Estimates for ideal, clean interfaces

Compound; Method; Work of separation W_sep [J/m^2]
cubic PtSn₂(111)/cubic HoRh(111) interface; estimated r2SCAN+rVV10; 2.91